Estimated by a model fitted to DFT

{"compound": "film of cubic Sr3SnO (100) on tetragonal NbP (001)", "method": "estimated r2SCAN+rVV10", "interfacial work of separation [J/m2]": 2.14}